Output of a DFT surrogate for possibly hypothetical materials (not calculations).

With ML-r²SCAN+rVV10, we obtain for the (101) surface of CrO(PO4) (Pnma) a VBM depth below vacuum of 7.38 eV.
With ML-DFT (r2SCAN), we obtain for Ag2ScRuO5 (107) (I4mm, #107) a VBM depth below vacuum of 5.40 eV.
Calculations on the (001) surface of CoSn3O7 (P-1) with ML-DFT (r2SCAN) yield a VBM depth below vacuum of 5.73 eV.
With ML-r²SCAN+rVV10, we obtain for AgSnSbS4 (011) (Imma, #74) a VBM depth below vacuum of 5.11 eV.
With ML-r²SCAN+U, we obtain for Ba3Mn7O10 (102) (Pmmn, #59) a VBM depth below vacuum of 2.92 eV.
Calculations on RbFe2Se3 (010) (Cmcm, #63) with ML-DFT (r2SCAN) yield a VBM depth below vacuum of 4.67 eV.
With ML-r²SCAN+U, we obtain for KRbGa2O4 (20-21) (P-3m1, #164) a VBM depth below vacuum of 3.79 eV.
With ML-DFT (r2SCAN), we obtain for Ag2PdO3 (010) (Cm, #8) a VBM depth below vacuum of 5.52 eV.